Predictions of a model fitted to DFT for possibly hypothetical materials.

| formula | symmetry | functional | cohesive energy including spin-orbit coupling [eV/atom] |
|---|---|---|---|
| AgRhZn6 | R-3 | ML-r2SCAN meta-GGA | 2.26 |
| MnGa5 | P2/m, No. 10 | ML-r²SCAN+rVV10 | 3.08 |
| MgSc2GaSiPt2 | I4/mmm, No. 139 | ML-r2SCAN meta-GGA | 4.88 |
| Sr2Pt6P3 | I41/amd | ML-r2SCAN meta-GGA | 4.96 |
| CdCu2Sn3Te6 | R-3m, No. 166 | ML-r2SCAN meta-GGA | 2.71 |
| Mg3Mn8Co4Bi | P4/mmm, No. 123 | ML-r2SCAN meta-GGA | 3.21 |
| Rh2Pt6Al | P4_2/mnm, No. 136 | ML-r2SCAN meta-GGA | 5.36 |
| ScTi4Nb3Ge4 | P-4m2, No. 115 | ML-r2SCAN meta-GGA | 5.36 |
| Th4PSe3 | R-3m, No. 166 | ML-r²SCAN+rVV10 | 6.16 |
| Ba9Hf2(N3)N9 | P-1, No. 2 | ML-r2SCAN meta-GGA | 4.78 |
| Sr2Al2Co2MoPt2 | C2/c, No. 15 | ML-r2SCAN meta-GGA | 4.42 |
| LaZnPt2Cu | I-4m2, No. 119 | ML-r2SCAN meta-GGA | 4.64 |
| Sc6Hf2In | P-6m2, No. 187 | ML-r2SCAN meta-GGA | 4.37 |
| La2Zn3Sn3 | Pmmm, No. 47 | ML-r2SCAN meta-GGA | 3.11 |
| PrGeScCu | Pmma, No. 51 | ML-r2SCAN meta-GGA | 4.50 |
| SrInBiAu3 | I4/mmm | ML-r²SCAN+rVV10 | 3.42 |
| NaLi2IBr2 | Cmc2_1, No. 36 | ML-r²SCAN+rVV10 | 2.98 |
| Ca2Ir4Ag3Ge | P4/mmm, No. 123 | ML-r2SCAN meta-GGA | 4.40 |
| Ca19Sb3Pt12Au4 | P31m, No. 157 | ML-r2SCAN meta-GGA | 4.19 |
| Tl4Mg3SnCl12 | Im-3m, No. 229 | ML-r²SCAN+rVV10 | 3.19 |
| RbSrLuTeO6 | F-43m, No. 216 | ML-r2SCAN meta-GGA | 5.06 |
| La2Cr4InSn3 | P-4m2, No. 115 | ML-r2SCAN meta-GGA | 3.66 |
| K2Rb2Po2TeSe8 | P1 | ML-r²SCAN+rVV10 | 2.69 |
| Cu5TeSe12 | C2/m, No. 12 | ML-r²SCAN+rVV10 | 3.09 |
| Sc2SiPt | P4/mmm, No. 123 | ML-r2SCAN meta-GGA | 5.44 |
| Pd5InSe | P4/mmm, No. 123 | ML-r2SCAN meta-GGA | 3.99 |
| IrNi4Pd | F-43m, No. 216 | ML-r2SCAN meta-GGA | 4.74 |
| Hf4AlZn4In2N6 | P2_1/m, No. 11 | ML-r2SCAN meta-GGA | 5.01 |
| TaTh2Pt9 | P4/mmm, No. 123 | ML-r2SCAN meta-GGA | 6.40 |
| MgPd3Ga2 | Pmc2_1, No. 26 | ML-r2SCAN meta-GGA | 3.94 |
| C16Na8F8Br4S2 | P-1 | ML-r²SCAN+rVV10 | 4.86 |
| TiMoAl2Si2 | P4/mmm, No. 123 | ML-r2SCAN meta-GGA | 4.81 |